A fitted model's guesses for possibly hypothetical materials

Calculations on an Al0.9375Ga0.0625As0.5P0.5/Ga0.4375Al0.5625As heterostructure on a (001) ZnSe substrate with ML-HSE06+SOC (remark: this method failed a lab check) yield a conduction band step from the first layer to the second layer of 0.45 eV.
With ML-HSE06+SOC, we obtain for an InAs/In0.8125Ga0.1875As0.75Sb0.25 heterostructure on a (001) In0.25Al0.75Sb substrate (remark: this method failed a lab check) a conduction band step from the first layer to the second layer of 0.07 eV.
Calculations on InP0.5625Sb0.4375/In0.375Al0.625Sb on In0.1875Al0.8125Sb(001) with ML-HSE06+SOC (remark: this method failed a lab check) yield a conduction band step from the first layer to the second layer of 1.00 eV.
Calculations on a Ga0.6875In0.3125Sb/AlSb0.75P0.25 heterostructure on a (001) InAs substrate with ML-HSE06+SOC (remark: this method failed a lab check) yield a conduction band step from the first layer to the second layer of 0.21 eV.
Calculations on an In0.875Al0.125P0.3125Sb0.6875/GaSb0.8125As0.1875 heterostructure on a (001) InAs substrate with ML-HSE06+SOC (remark: this method failed a lab check) yield a conduction band step from the first layer to the second layer of 0.04 eV.
With ML-HSE06+SOC, we obtain for an In0.125Al0.75Ga0.125N/AlN heterostructure on a (0001) GaN substrate (remark: this method failed a lab check) a conduction band step from the first layer to the second layer of 0.94 eV.
Calculations on Hg0.625Cd0.375Te/Zn0.25Mg0.75Se0.0625Te0.9375 on InP(001) with ML-HSE06+SOC (remark: this method failed a lab check) yield a conduction band step from the first layer to the second layer of 1.23 eV.
Calculations on a Si/In0.625Al0.1875Ga0.1875As heterostructure on a (110) In0.625Ga0.375P substrate with ML-HSE06+SOC (remark: this method failed a lab check) yield a conduction band step from the first layer to the second layer of 0.18 eV.